Estimates, from a fitted model

For each compound: ML-estimated band-gap energy [eV]; ML-estimated Debye characteristic temperature [kelvin]; ML-estimated room-temperature thermal conductivity [W/mK]; ML-estimated highest phonon frequency [cm⁻¹]; ML-estimated formation enthalpy [eV/atom]
Mg0.98Zn0.02O2H2: 6.41 583 14 3989 -1.9
Cs$_{3}$Al$_{2}$In$_{2}$P$_{5}$ (cesium aluminum indium phosphide): 1.84 224 1.4 427 -0.64
Se0.52Te0.48: 0.99 156 1.8 194 -0.03
Ca$_{0.45}$Sn$_{0.55}$Se (calcium tin selenide): 1.21 237 1.1 192 -1.2
Cs$_{2}$Tb$_{0.2}$Dy$_{0.8}$Cu$_{3}$Te$_{4}$: 1.27 167 0.64 199 -0.9
Ca$_{2.94}$Zn$_{0.06}$SiO [Imma]: 0.86 452 1.6 415 -1.6
Rb$_{2}$NaFeBr$_{6}$ (rubidium sodium iron bromide): 1.70 152 0.8 222 -1.5
K$_{0.6}$Cs$_{0.4}$NaSe (potassium cesium sodium selenide): 2.80 204 0.9 194 -1.3
Be$_{3}$Y$_{2}$Si$_{6}$O$_{18}$: 8.26 685 4.8 1167 -3.3
PtC3N4H6Cl2: 3.28 216 2.0 3656 -0.06
Er$_{2}$BiCuSe$_{5}$ (erbium bismuth copper selenide): 1.06 207 0.77 208 -1.2
K$_{2}$Sr$_{3}$Te$_{4}$ (potassium strontium telluride): 3.01 171 1.4 147 -1.7
CsFeGaTe$_{3}$ (cesium iron gallium telluride): 0.97 145 0.9 256 -0.65
Pb0.2Ba0.8WO4: 3.90 254 1.7 952 -2.6
CsYSnS4: 2.66 198 1.0 381 -1.5
BaLa$_{2}$FeS$_{5}$ (barium lanthanum iron sulfide) [I4/mcm]: 0.96 272 0.9 370 -2.0